Values estimated by a neural network for materials that may not exist

When copper germanium selenide (010) grown on cubic strontium zirconate (110) is calculated with ML-r²SCAN+rVV10, the dipole potential step across the interface is 1.42 eV.
We ran ML-r²SCAN+rVV10 on P4/nmm PrSF(001) on R-3m RbNdS2(0001) and found that its dipole potential step across the interface is 2.21 eV.
We ran ML-r²SCAN+rVV10 on gallium phosphide (111)B grown on tin monosulfide (100) and found that its dipole potential step across the interface is 0.70 eV.
We ran ML-r²SCAN+rVV10 on FeNi₃(110) grown on K₂PtS₂(011), lattice match 2 and found that its dipole potential step across the interface is 2.64 eV.
When I4/mmm BaO2(001) on P63/mmc MoTe2(0001) is calculated with ML-r²SCAN+rVV10, the dipole potential step across the interface is -0.17 eV.
When C2/c BiVO4(11-1) on I4/mmm Sr4As2O(101), fit 2 is calculated with ML-r²SCAN+rVV10, the dipole potential step across the interface is 1.26 eV.
When Fm-3m Pt(111) on Pnnm CaCl2(010) is calculated with ML-r²SCAN+rVV10, the dipole potential step across the interface is 0.10 eV.
When P4/mmm FeNi(100) on R-3m NaErS2(0001) is calculated with ML-r²SCAN+rVV10, the dipole potential step across the interface is 2.67 eV.
We ran ML-r²SCAN+rVV10 on zirconium molybdate (201̄) grown on barium selenide (100) and found that its dipole potential step across the interface is 1.34 eV.
We ran ML-r²SCAN+rVV10 on hexagonal cadmium selenide (0001)A grown on aluminum arsenide (110) and found that its dipole potential step across the interface is -0.27 eV.
When lead fluoride (110) grown on CaZn₂As₂(0001) is calculated with ML-r²SCAN+rVV10, the dipole potential step across the interface is -1.16 eV.
When hexagonal cadmium sulfide (101̄0) grown on tungsten disulfide (0001) is calculated with ML-r²SCAN+rVV10, the dipole potential step across the interface is 0.29 eV.